Estimates for ideal, clean interfaces

Crystal	Theory	Remark	W_sep [J/m^2]
interface between Au(111) and GaN(10−10)	estimated r2SCAN+rVV10	this method failed its lab check	1.6
SrF2(111) deposited on Th2N2Te(101)	estimated r2SCAN+rVV10	-	0.54
Fe2B(001) deposited on HoMg(100)	estimated r2SCAN+rVV10	-	3.82
P63mc MoN(10-10) on Fd-3m ZnCr2O4(100)	estimated r2SCAN+rVV10	this method failed a lab check: work of separation	3.03
I4/mmm KAgO(110) on R-3m Sr2NBr(0001)	estimated r2SCAN+rVV10	-	0.28
Pm-3m TiIr3(100) on P63mc ZnO(10-10)	estimated r2SCAN+rVV10	this method failed a lab check: work of separation	2.57
TiAlN2(001) [rock salt (100)] deposited on AlP(110)	estimated r2SCAN+rVV10	this method failed a lab check: work of separation	1.13
Fm-3m VN(100) on Fd-3m LaPt2(111)	estimated r2SCAN+rVV10	-	2.09
Zr3Te(110) deposited on Pt3Si(10-1)	estimated r2SCAN+rVV10	-	5.41
LiGa(100) deposited on Cs(110)	estimated r2SCAN+rVV10	-	0.6
Sb(0001) deposited on MoSi2(001)	estimated r2SCAN+rVV10	-	0.97
Ac(111) deposited on V3Ge(111)	estimated r2SCAN+rVV10	-	2.76
V(110) deposited on SrIn2O4(100)	estimated r2SCAN+rVV10	this method failed a lab check: work of separation	4.25
IrO2(100) deposited on Mg3Sb2(0001)	estimated r2SCAN+rVV10	this method failed a lab check: work of separation	1.88
Pt(001) on ZnAl2O4(001) (spinel structure)	estimated r2SCAN+rVV10	this method failed a lab check: a work of adhesion's change between two substrates	1.56
BeO2H2(011) deposited on Li3Sb(111)	estimated r2SCAN+rVV10	-	0.55
NiSi2(111) deposited on Sn(110)	estimated r2SCAN+rVV10	-	1.42
Fm-3m PbS(110) on I-42d CdSnAs2(110)	estimated r2SCAN+rVV10	-	0.91
WC(10-10) deposited on ScPt(111)	estimated r2SCAN+rVV10	-	3.49
FePt(101) deposited on Co2MnSi(111)	estimated r2SCAN+rVV10	-	3.91
P4/mmm MnPt(101) on Pm-3m VIr3(111)	estimated r2SCAN+rVV10	-	4.87
NiSi(001) deposited on Zr(0001)	estimated r2SCAN+rVV10	-	4.49
R-3m Pt3Te4(0001) on Pm-3m AuZn(111)	estimated r2SCAN+rVV10	-	1
TaN(10-11) (P-6m2) deposited on RuGe(110)	estimated r2SCAN+rVV10	this method failed a lab check: work of separation	3.86
P6/mmm MgB2(10-10) on Fm-3m LiI(100)	estimated r2SCAN+rVV10	this method failed a lab check: work of separation	0.63
MgAu(100) deposited on Hf5Ge3(10-10)	estimated r2SCAN+rVV10	-	3.2
LuIr2(100) deposited on Bi2Te3(0001)	estimated r2SCAN+rVV10	this method failed a lab check: work of separation	1.74
PbS(111) deposited on LaOF(101)	estimated r2SCAN+rVV10	-	0.43
CaS(100) deposited on Cs2ZrCl6(110)	estimated r2SCAN+rVV10	-	0.18
interface between Pd(111) and Sc-terminated ScB2(11−21)	estimated r2SCAN+rVV10	this method has passed no lab check, and failed one on pairs that react	3.53
Im-3m Nb(110) on Cmc21 Al4CO4(010)	estimated r2SCAN+rVV10	this method failed a lab check: work of separation	1.75
P63/mmc Tl(10-11) on Pm-3m MgPd(110)	estimated r2SCAN+rVV10	-	1.48